Surrogate-model predictions

Q: What does surrogate r²SCAN+rVV10 give for Fm-3m Al(100) on I-4 ZnIn2Se4(100) (remark: this method failed a lab check: work of separation)?
A: The ideal work of separation (W_sep) is 0.8 J/m².

Task: estimate the surrogate r²SCAN+rVV10 result for iridium(111) deposited on YNiSb(110) (remark: this method failed a lab check: work of separation).
Answer: ideal work of separation (W_sep) 3.4 J/m²